Rough figures, taken from calculations and perturbed at random

At the approximate HSE06 level, one Si atom in place of a host Hf atom next to the Y_Hf substitutional defect in HfO2 (space group Pca21) shows an energy released by the reaction Si_Hf(+1) + Y_Hf(-1) → Si_Hf–Y_Hf(0) of 0.24 eV.

At the approximate HSE06 level, the 1NN complex of substitutional Ga on the Hf site with Ga occupying one Hf site in HfZrO4 (space group Pc) (an ordered alloy) (remark: some electrons of Ga_Hf–Ga_Hf(-4) may be the host's own; some electrons of Ga_Hf(-3) may be the host's own; the host may rearrange around Ga_Hf(-3)) shows a reaction energy gain for Ga_Hf(-3) + Ga_Hf(-1) → Ga_Hf–Ga_Hf(-4) of 0.15 eV.

At the approximate HSE06 level, a Si atom occupying an Al site paired with an Al vacancy in theta-Al2O3 (remark: the host may rearrange around Si_Al–v_Al(-1)) shows an association energy for Si_Al(+1) + v_Al(-2) → Si_Al–v_Al(-1) of 0.86 eV.

According to approximate HSE06, a nearest-neighbor pair of Zr substituting for Si and a S atom occupying an O site in alpha-quartz SiO2 (space group P3221) has a binding energy of the neutral pair of 0.05 eV.

According to approximate HSE06, N on O's site next to interstitial F in crystalline InGaZnO4, with Ga and Zn ordered in rows (remark: N_O–F_i can rearrange into a lower defect; F_i can rearrange into a lower defect) has a binding energy (positive if they attract) (N_O(-1) + F_i(-1) → N_O–F_i(-2)) of -0.54 eV.

At the approximate HSE06 level, Si on C's site next to interstitial F in 4H-SiC shows a binding energy of the complex formed via Si_C(0) + F_i(-1) → Si_C–F_i(-1) of -0.04 eV.

According to approximate HSE06, the F interstitial adjacent to an interstitial F atom in wurtzite GaN (remark: the host may rearrange around F_i–F_i(0); F_i can rearrange into a lower defect) has a binding energy, neutral complex from neutral partners of 2.63 eV.

According to approximate HSE06, the first-neighbour pair formed by O occupying one N site and one H atom in an interstitial position in cubic BN has a pair binding energy at total charge 0 of 2.21 eV.

At the approximate HSE06 level, Ge occupying one Si site immediately neighbouring interstitial C in diamond cubic Si (space group Fd-3m) shows a charge-neutral pair binding energy of 0.03 eV.

According to approximate HSE06, a complex of Ag substituting for Cd and P replacing a Te atom in zinc-blende CdTe (remark: the host may rearrange around Ag_Cd–P_Te(0); the host may rearrange around P_Te(+1)) has a charge-conserving binding energy for Ag_Cd(-1) + P_Te(+1) → Ag_Cd–P_Te(0) of 0.7 eV.

According to approximate HSE06, one Al atom in place of a host In atom as a nearest neighbour of Zr at a site normally held by In in bixbyite In2O3 (space group Ia-3) has a pair binding energy (Al_In(0) + Zr_In(+1) → Al_In–Zr_In(+1)) of 0.09 eV.

At the approximate HSE06 level, Ca on Al's site next to Ge on Al's site in wurtzite AlN shows a binding energy (positive if they attract) (between neutral defects) of 4.58 eV.

According to approximate HSE06, In on Sn's site next to K on Sn's site in litharge-type SnO has a neutral binding energy of 0.27 eV.